crystal	functional	remark	valence-band offset (AgSbO3 minus CaHfO3) [eV]
AgSbO3/CaHfO3 on NaTaO3(001)	an ML model of a dielectric-dependent hybrid + spin-orbit coupling	this method failed a lab check	0.90